Estimated by a model fitted to DFT

Calculations on a Tl(0001) coating on NiSi(011) (MnP type) with ML-estimated r2SCAN+rVV10 (remark: this method has passed no lab check, and failed one on pairs that react) yield a work of separation of 1.43 J/m².
With ML-estimated r2SCAN+rVV10, we obtain for the hexagonal YGa2(10-11)/δ-ZnCl2(100) interface (remark: this method failed a lab check: work of separation) a work of separation of 0.95 J/m².
Calculations on the hexagonal YB2(11-20)/rock-salt KH(110) interface with ML-estimated r2SCAN+rVV10 (remark: this method failed a lab check: work of separation) yield a work of separation of 1.34 J/m².
Calculations on a Li(110) coating on MgAl2O4(001) (spinel type) with ML-estimated r2SCAN+rVV10 (remark: this method failed a lab check: a work of adhesion's change between two substrates) yield a work of separation of 0.93 J/m².
With ML-estimated r2SCAN+rVV10, we obtain for the trigonal TiS2(0001)/fergusonite GdNbO4(010) interface a work of separation of 0.23 J/m².
With ML-estimated r2SCAN+rVV10, we obtain for an Au(111) coating on Ta2O5(111) (B-type pentoxide type) (remark: this method failed a lab check: a work of adhesion's change between two substrates) a work of separation of 0.5 J/m².
With ML-estimated r2SCAN+rVV10, we obtain for the α-Mg3Sb2(01-11)/tetragonal Ca4As2O(101) interface a work of separation of 1.07 J/m².
With ML-estimated r2SCAN+rVV10, we obtain for Pmmn Cu3Sn(001) on Fm-3m VN(100) a work of separation of 1.08 J/m².